# ML estimates (not simulated directly)

ML-r2SCAN+rVV10 gives the Li8Ge2TeSe7(10-1) surface [Pm] an ionization energy of 5.36 eV.